BeAl2SiN4 (I-42m), at 300 K; ML-DFT-r2SCAN; isotopically pure lattice thermal conductivity: 120 W/(m·K)
Sc₂TiVO₆ (Pm, monoclinic), at 300 K; ML-r2SCAN+U; isotopically pure lattice thermal conductivity: 9.5 W/(m·K)
Be₄TeS₃ (P4̄3m, cubic), temperature: 300; ML-r2SCAN+rVV10; r2SCAN-BTE orientationally averaged lattice thermal conductivity at 300 K in the isotopically pure limit: 55 W/(m·K)
RhAsO₄ (P2₁/c, monoclinic), at 300 K; ML-DFT-r2SCAN; isotopically pure lattice thermal conductivity: 20.8 W/(m·K)
FeB₂ (iron diboride) (Pnma, orthorhombic), at 300 K; ML-DFT-r2SCAN; isotopically pure lattice thermal conductivity: 55 W/(m·K)
YNbCd₃B₂O₁₀ (P4₁, tetragonal), at 300 K; ML-DFT-r2SCAN; isotopically pure lattice thermal conductivity: 1.80 W/(m·K)
Ca₂Mg₆Ge₅N₁₂ (Cm, monoclinic); ML-DFT-r2SCAN; r2SCAN-BTE orientationally averaged lattice thermal conductivity at 300 K in the isotopically pure limit: 7.6 W/(m·K)
Li2Sn6O13 (C2/m), at 300 K; ML-DFT-r2SCAN; isotopically pure lattice thermal conductivity: 8.7 W/(m·K)